The (10-1) surface of LiGdCuO3 in P21/m was studied in ML-r²SCAN+U+rVV10, where its valence band maximum below the vacuum level equals 4.9 eV.
Within ML-r²SCAN+U, the orthorhombic MnKO2 (041) surface in Cmcm, no. 63 is found to have a valence band maximum below the vacuum level of 3.0 eV.
the monoclinic Ta4Mg3O12F2 (010) surface in C2/c, no. 15 was studied in ML-DFT-r2SCAN, where its valence band maximum below the vacuum level equals 7.6 eV.
Within ML-r²SCAN+rVV10, the tetragonal ScCs3F6 (101) surface in P4/mnc, no. 128 is found to have a valence band maximum below the vacuum level of 6.5 eV.
Within ML-r²SCAN+rVV10, the monoclinic Cd2MgS3 (010) surface in Cc, no. 9 is found to have a valence band maximum below the vacuum level of 6.5 eV.
the tetragonal TaK2PN4 (102) surface in I-4, no. 82 was studied in ML-DFT-r2SCAN, where its valence band maximum below the vacuum level equals 3.0 eV.
The (11-2) surface of Hf3Ti3Al2N10 in P21/c was studied in ML-DFT-r2SCAN, where its valence band maximum below the vacuum level equals 4.8 eV.
Within ML-r²SCAN+rVV10, the rhombohedral TaNaF6 (01-12) surface in R-3, no. 148 is found to have a valence band maximum below the vacuum level of 10.3 eV.